Surrogate-model predictions for known or invented materials (not first-principles results)

germanium ditelluride [I-42d]; ML-r²SCAN; shear modulus: 9.2 GPa
Ag2AuPS4 [Fmm2]; ML-r²SCAN; estimated energy gap: 1.43 eV
(001)-oriented intermetallic LiAg3In surface [P21/m]; ML-r²SCAN; E_surf: 0.80 J/m2
Y8Rh3N [R-3m]; ML-r²SCAN; ΔH_f: -0.76 eV per atom